Approximate values: calculated results with some random noise added.

Question: For a Ge2Sb2Te5(0001) [P-3m1]/ZnS(0001)A [P6_3mc] [4H polytype] junction, what is the barrier height for electrons going from the substrate to the film in approximate r²SCAN+rVV10 with HSE06 band edges? Answer: about -0.9 eV.
The approximate r²SCAN+rVV10 with HSE06 band edges functional places the barrier height for electrons going from the substrate to the film for an AgGaS2(110) [I-42d]/AsS2(100) [P2_1] junction at 0.25 eV.
For a system consisting of the Ga–vacancy complex (Ga_Al–V_O) in theta-aluminum oxide, the approximate HSE complex binding energy for Fermi energy at mid-gap (positive if bound) is 1.13 eV.
In the approximate r²SCAN+rVV10 with HSE06 band edges description of a GeO2(100) [P4_2/mnm]/Al2O3(100) [C2/m] junction, the barrier height for electrons going from the substrate to the film is -4.24 eV.
Based on approximate HSE, the complex binding energy for neutral defects (positive if bound) for the Ga–Cu complex (Ga_Si–Cu_i) in α-quartz silica (P3_221) is estimated at 6.37 eV.
For vacancy-mediated Zr diffusion on the Hf sublattice in monoclinic hafnia (q=-4), approximate HSE gives the Em along [0 0 1] as 2.90 eV.
